# ML estimates

compound & symmetry & system & theory & remark & result \\
\hline
CuRh & #129 & neutral vacant Cu site, Cu-rich & ML-r2SCAN & - & formation energy 1.21 eV \\
film of NiAl on β-Ga$_2$O$_3$(100) & - & - & ML-r2SCAN with HSE06 band edges & this method failed a lab check & electron barrier 0.08 eV \\
BaSiO3 & C2/c & Ba migration by the vacancy mechanism, charge: 2, path: the easiest & ML-HSE06 on a learned potential's paths & - & migration barrier 1.25 eV \\
P4/mbm Nb3B2(110) on F-43m LiZnP(110) & - & - & ML-r2SCAN+rVV10 with HSE06 band edges & this method failed a lab check & electron barrier 0.68 eV \\
ReRaO4 & I41/a, tetragonal & - & ML-HSE06 & - & estimated band gap 1.90 eV \\
V$_2$Ba$_2$TeO$_{10}$ & #61 & (111) surface, from the bulk band edges & ML-r2SCAN & - & ionization potential 6.99 eV \\
Sc2W3O12 & Pbcn & N on O's site & ML-HSE06 & further charges may be stable & transition level above valence band (0/-1) 2.57 eV \\
alpha-chromium metal & - & dilute Si solute & ML-r2SCAN & - & heat of solution from its element -0.51 eV \\
Zn(0001) bonded to HfGeO$_4$(112) & - & - & ML-r2SCAN+rVV10 with HSE06 band edges & - & electron barrier 2.66 eV \\
Y$_3$SiOP$_3$H$_2$ & #36 & (110) surface & ML-r2SCAN & - & surface energy 0.88 J/m² \\
V$_5$Ta$_2$Sr$_4$Ba$_3$O$_{23}$ & #1 & - & ML-r2SCAN & - & bulk modulus 146 GPa \\
Sc2HfN3 & I4/mmm & - & ML-r2SCAN & - & plasma frequency 5.64 eV \\
amorphous zirconium-nickel-molybdenum (67 at.% Zr, 25 at.% Ni and 8 at.% Mo) & - & - & ML-r2SCAN & a learned potential made the glass & density 7.21 g/cm³ \\
amorphous Ga$_{23.7}$Al$_{17.1}$O$_{55}$N$_{4.1}$ & - & - & ML-r2SCAN & a learned potential made the glass & formation energy -2.49 eV/atom \\
C$_9$H$_6$N$_2$O & #2 & - & ML-r2SCAN & - & estimated band gap 2.47 eV \\
Ti$_3$Sb & #194 & (10$\bar{1}$0) surface & ML-r2SCAN & - & surface energy 1.26 J/m² \\
amorphous Al-Ta-Ti-O (cation ratio Al:Ta:Ti = 62:23:15) & - & - & ML-r2SCAN & a learned potential made the glass & static dielectric constant 13.0 \\
MoTaAgO$_6$ & #146 & (2$\bar{1}$$\bar{1}$3) surface & ML-r2SCAN+rVV10 & - & surface energy 0.96 J/m² \\
Ga$_8$Ni$_3$P$_{12}$Pd$_2$Se$_{35}$ & #187 & neutral vacant Se site, Se-rich & ML-r2SCAN+U & - & formation energy 0.88 eV \\
CoLi$_2$O$_3$ & #12 & - & ML-r2SCAN+U & - & mean electron effective mass 5.9 electron masses \\
LaV2B6 & Immm & (011) surface & ML-r2SCAN & - & surface energy 2.35 J/m² \\
La$_8$Mn$_2$Ti & #12 & - & ML-r2SCAN & - & plasma frequency 1.75 eV \\
CuInSe$_2$(101) [I$\bar{4}$2d] with a La$_2$O$_3$(110) [Ia$\bar{3}$] overlayer & - & - & ML-r2SCAN+rVV10 with HSE06 band edges & - & valence offset (film less substrate) -1.64 eV \\
V$_3$B$_4$(001) [Immm] on AlInP$_2$(100) [P$\bar{4}$m2] [zincblende (110)] & - & - & ML-r2SCAN+rVV10 & this method failed a lab check & work of separation 2.95 J/m² \\